Please note that all values here are machine-learned estimates of the indicated method's results, not actual calculations or measurements. Some random noise has been added.

The binding energy (isolated defects minus complex) for neutral defects for the Ta-O pair (Ta$_\text{Ga}$–O$_\text{i}$) in indium gallium zinc oxide (P2/m, no. 10, ordered alloy phase), according to ML-HSE06, is 3.3 eV.
Note on the Sn(100)/V-terminated cubic perovskite-structured SrVO₃(001) boundary decorated with sulfur impurities at 6.9e14 cm⁻² (remark: not checked against measurements): work of adhesion (energy per area to part the interface into relaxed surfaces, leaving the impurity where the energy is lower) with ML-r2SCAN is about 0.46 J/m^2.
The ML-HSE06 data give the binding energy for neutral pair from neutral constituents (energy cost of separating the pair) for the complex formed by the platinum interstitial and the vanadium interstitial in zinc-blende indium monophosphide (F4̄3m, #216) as about 1.31 eV.
The association energy (isolated defects minus complex) for neutral defects that ML-HSE06 assigns to a complex of interstitial Fe and a Se-for-O substitution in ceria (cerium(IV) oxide) (Fm-3m, no. 225) is 0.14 eV.
For diamond cubic Si (Fd-3m) containing palladium at an interstitial site attached to a vacancy with two Te on neighbouring lattice sites, we find the ML-HSE06 sequential binding energy (energy with which the preformed neutral cluster holds one further neutral interstitial) to be 2.5 eV.
Question: For the Ga(010)/molybdenum disilicide-structured WSi₂(101) junction incorporating oxygen impurities at 1.2e15 cm⁻² (remark: not checked against measurements), what is the work of separation (relaxed separated slabs minus the joined interface, per unit area, with the impurity on its preferred side) in ML-r2SCAN? Answer: 1.0 J/m^2.
Density functional theory with ML-HSE06 puts the Eb for neutral defects (energy cost of separating the pair) for the vacancy–scandium complex (V_Al–Sc_Al) in zinc-blende AlAs (F-43m) at 0.1 eV.
ML-r2SCAN predicts the segregation energy (energy change on moving the dopant from inside the semiconductor to its most stable interface site) for substitutional germanium at the interface of Pt₂Si on Si(110) (remark: an idealized interface) to be about -0.1 eV.
For reference, the ML-HSE06 binding energy (positive if they attract) (between neutral defects) for H on Ge's site next to Mo on Ge's site in diamond-cubic Ge (Fd-3m) is 1.8 eV.
In ML-r2SCAN, the dopant segregation energy (positive if the dopant prefers the semiconductor interior to every interface site) associated with the Bi_Si substitutional defect at the interface between Nb₃Sn and Si(001) (remark: an idealized interface) is about -2.1 eV.
Property: binding energy E$_{b}$ (energy cost of separating the pair) for neutral defects; system: Ca replacing Al next to Pt in an interstitial position in rhombohedral perovskite LaAlO$_{3}$; ML-HSE06 value: about 4.5 eV.
